Learned estimates of DFT results for materials that may not exist (not calculations).

formula & space group & theory & remark & highest phonon wavenumber at q = 0 (without LO–TO splitting) [cm-1] \\
\hline
Cu4MoO5 & P4/nmm & ML-DFT (r2SCAN) & without LO-TO splitting & 811 \\
Cs$_2$CrS$_3$ & Cmce, no. 64 & ML-r2SCAN+rVV10 & without LO-TO splitting & 469 \\
Mg$_2$LaVO$_6$ & Pc, no. 7 & ML-DFT (r2SCAN) & without LO-TO splitting & 770 \\
Zn$_3$GeTe$_2$F$_6$ & C2, no. 5 & ML-DFT (r2SCAN) & without LO-TO splitting & 600 \\
ZnGaTlSe4 & I-4 & ML-DFT (r2SCAN) & without LO-TO splitting & 244 \\
MnInGa$_2$CuTe$_3$Se$_3$ & P-4, no. 81 & ML-r2SCAN+rVV10 & without LO-TO splitting & 233 \\
ZrAl$_6$Ag$_5$ & Pbam, no. 55 & ML-DFT (r2SCAN) & without LO-TO splitting & 339 \\
Ca$_3$PbC & Pm-3m, no. 221 & ML-DFT (r2SCAN) & without LO-TO splitting & 469 \\